ML-r2SCAN+rVV10 with HSE06 band edges predicts that the R-3m KPrO2 (10-14)/R-3m LaCuO2 (01-12) heterojunction (remark: 4f levels left out) has a valence band offset ΔE_v (positive if lower in LaCuO2) of -0.64 eV. ML-r2SCAN+rVV10 with HSE06 band edges gives antisite Te on the S sublattice in Zn4CdTe4S [Imm2, no. 44] (under the most favorable growth conditions for the defect) (remark: further charges may be stable) an energy of defect formation with the Fermi level at the gap centre of -0.08 eV. ML-r2SCAN meta-GGA gives BaGa4O7 [C2/c] a κ_L (avg., isotopically pure, 300 K, r2SCAN-BTE) of 4.6 W/m·K. ML-HSE06 hybrid DFT gives Al2Ac2Te3H4Se [R-3m, no. 166] an estimated bandgap energy of 2.65 eV. ML-r2SCAN+rVV10 predicts that Bi4Tb2LaBa [R32, no. 155] has a plasma energy of 2.58 eV. ML-r2SCAN+rVV10 predicts that the Te–Zn antisite pair in Zn3Te2Se [Cc, no. 9] (charge: 0) has a formation energy of a close antisite pair of 5.25 eV. ML-r2SCAN+rVV10 with HSE06 band edges predicts that monolayer MoS2 on ZrSiTe (remark: this method failed a lab check) has an n-type Schottky barrier height of 0.81 eV. ML-HSE06 hybrid DFT predicts that Cu6InFe2Si3S12 [I-4] has an estimated bandgap energy of 1.87 eV. ML-r2SCAN+rVV10 gives amorphous aluminum strontium oxide (Sr/(Al+Sr) = 0.23) (remark: a learned potential made the glass) an elastic modulus of 103 GPa. ML-r2SCAN with HSE06 band edges predicts that Ni2In/Ga2AsP (001) (remark: this method failed a lab check) has an n-type Schottky barrier height of 1.13 eV. ML-r2SCAN+rVV10 with HSE06 band edges predicts that the Pmna PdP2O6 (010)/F-43m GaAs (110) heterojunction has a valence band offset ΔE_v (positive if lower in GaAs) of -2.18 eV. ML-r2SCAN+rVV10 gives amorphous TiNbSiOx (Ti:Nb:Si = 74:18:8) (remark: a learned potential made the glass) a formation energy of -3.17 eV atom⁻¹. ML-r2SCAN meta-GGA predicts that Ni2Zn2YLa [Pnma, no. 62] has a plasma energy of 3.22 eV. ML-r2SCAN meta-GGA gives Tl3W on amorphous HfO2 with 7 O/nm² between them (remark: a learned potential made the glass; this method failed a lab check) an eWF of 4.75 eV. ML-r2SCAN+rVV10 gives the R-3c Ga2O3 (0001)/P4_2/mnm GeO2 (101) interface (remark: this method failed a lab check) a work of separation per unit area of 0.96 J m-2. ML-r2SCAN meta-GGA gives RuIn7Cu16O32 [C2, no. 5] a formation energy per atom of -1.05 eV atom⁻¹. ML-r2SCAN meta-GGA gives Zn4Mg7Ba3 [C2/m, no. 12] a plasma energy of 3.13 eV. ML-r2SCAN meta-GGA predicts that Ta2BaO6 [C2/m, no. 12] has a total (electronic + ionic) dielectric constant of 14.0. ML-r2SCAN meta-GGA gives GaRh2Mo [P6_3/mmc, no. 194] a formation energy per atom of -0.34 eV atom⁻¹. ML-r2SCAN on a learned potential's paths gives Mn migration by the interstitial mechanism in Mn2O2 [P63/mmc] (charge: 1, path: the easiest) an activation barrier for hopping of 0.83 eV. ML-r2SCAN+rVV10 with HSE06 band edges predicts that the Fm-3m LiI (100)/I4/mmm SrO2 (001) heterojunction, fit 2 has a valence band offset ΔE_v (positive if lower in SrO2) of 0.55 eV. ML-r2SCAN meta-GGA gives Cu4AuZn [C2/m] an estimated bandgap energy of 0.00 eV. ML-r2SCAN+rVV10 with HSE06 band edges gives R-3m Ca2Pt3O8(0001) on P63/mmc MnTe(0001) a valence band offset ΔE_v (positive if lower in MnTe) of -0.32 eV. ML-r2SCAN+rVV10 with HSE06 band edges gives HfTe2/1L WSe2 (remark: this method failed a lab check) an n-type Schottky barrier height of 1.35 eV.